crystal & space group & theory & m$_e$* [mₑ] \\
\hline
Ag2HfTiO5 & Cmcm & ML-r2SCAN meta-GGA & 0.77 \\